Calculated results with some random noise added

Compound, Space group, System, Functional, Remark, Result
zinc-blende AlAs, -, "W_i diffusion, q = 0", approximate DFT (r2SCAN), "At the highest saddle the closed shell isn't the lowest electronic state; If the spin changes on the way, to 2 unpaired electrons, the barrier in r2SCAN could be as low as 2.65 eV", barrier to long-range migration in three dimensions 2.72 eV
GeO2, P3121, "Pt migration by the interstitial mechanism, α-quartz, charge +2", approximate DFT (r2SCAN), -, E_mig along [0 0 1] 1.31 eV
wurtzite AlN, -, "diffusion of N-site S via N vacancies, q = +2", approximate hybrid DFT (HSE06), "The guest and the vacancy have formal charges of one sign, so they may repel, and be kept together only by the definition", migration energy in the (0 0 1) plane 4.5 eV
Ga2O3, C2/m, "Fe migration by the interstitial mechanism, β-phase, charge +3, unpaired electrons: 5", approximate DFT (r2SCAN), -, E_mig along [0 1 0] 0.69 eV
zinc-blende CdTe, -, "Be_i diffusion, q = +2", approximate DFT (r2SCAN), -, barrier to long-range migration in three dimensions 0.36 eV
SrTiO3, I4/mcm, "As migration by the interstitial mechanism, tetragonal, charge +5", approximate DFT (r2SCAN), -, barrier to long-range migration in three dimensions 1.86 eV
fluorite-type CoSi2, -, diffusion of Si-site P via Si vacancies, approximate DFT (r2SCAN), -, barrier to long-range migration in three dimensions 2.03 eV
rhombohedral AlLaO3, -, "Ar_i diffusion, q = 0", approximate hybrid DFT (HSE06), -, barrier to long-range migration in three dimensions 0.82 eV
cuprite Cu2O, -, "As_i diffusion, q = -1", approximate DFT (r2SCAN), "The lowest form's or the saddle's largest moves, in the smaller cell and then in HSE06, add up to over 0.8 Å, so HSE06's value is less sure", barrier to long-range migration in three dimensions 0.63 eV
zinc-blende TeZn, -, "Hf_i diffusion, q = +1, unpaired electrons: 3", approximate DFT (r2SCAN), "The search reached its limit of time before it had tried every likely hop, so a lower path is likelier than usual; If the spin changes on the way, to 1 unpaired electrons, the barrier in r2SCAN could be as low as 0.99 eV", barrier to long-range migration in three dimensions 1.71 eV
bcc W, -, diffusion of W-site Ru via W vacancies, approximate DFT (r2SCAN), -, barrier to long-range migration in three dimensions 1.78 eV
diamond-cubic C, -, "Ar_i diffusion, q = 0", approximate DFT (r2SCAN), At the highest saddle the closed shell isn't the lowest electronic state, barrier to long-range migration in three dimensions 3.37 eV
ZnS, F-43m, "Na migration by the vacancy mechanism, zinc-blende, on Zn's site, paired with a vacancy of Zn, charge -3", approximate hybrid DFT (HSE06), "The guest and the vacancy have formal charges of one sign, so they may repel, and be kept together only by the definition; In r2SCAN a form with the empty site further from the guest, or the host further rearranged, lies up to 0.3 eV below the lowest compact form; The r2SCAN search in 216 sites also met a path whose top is at only about 0.9 eV", barrier to long-range migration in three dimensions 1.5 eV
rock-salt MgO, -, "Na_i diffusion, q = +1", approximate hybrid DFT (HSE06), -, barrier to long-range migration in three dimensions 0.57 eV
θ-Al2O3, -, "N_i diffusion, q = -1", approximate DFT (r2SCAN), -, E_mig along [0 1 0] 1.15 eV
SnO, P4/nmm, "H migration by the interstitial mechanism, tetragonal, charge +1", approximate DFT (r2SCAN), -, migration energy in the (0 0 1) plane 0.1 eV